Machine-learning estimates, not calculations

Compound, Symmetry, Case, Theory, Remark, Result
ZrSiO4, I41/amd, "Ge_i in the +2 charge state, zircon-type", ML-estimated r2SCAN, -, kinetic barrier to long-range diffusion 0.47 eV
β-Ga2O3, -, nearest-neighbor pair of a Mn_i interstitial and a germanium atom occupying a gallium site, ML-predicted HSE06, shallow levels aren't counted, ε(+4/+3) − E_V 1.05 eV